formula; space group; case; method; lattice thermal conductivity κ_pure of isotopically pure material [W/(m K)]
ThRhBi; F-43m; 300 K; ML-DFT (r2SCAN); 6